ML-r2SCAN on a learned potential's paths predicts that Mg migration by the interstitial mechanism in MgZn7Te8 in F-43m (charge: 2, path: the easiest) has an activation energy for migration of 0.6 eV.

ML-DFT (r2SCAN) gives Cd2S3O8 in C2/c an electronic part of the relative permittivity (εel) of 3.0.

ML-DFT (r2SCAN) predicts that Hf3CuRu2 in P4/mmm has an E_form of -0.6 eV atom⁻¹.

ML-DFT (r2SCAN) gives Ho4Ga2AlPt2 in Cmcm, #63 (remark: 4f levels left out) a predicted energy band gap of 0.0 eV.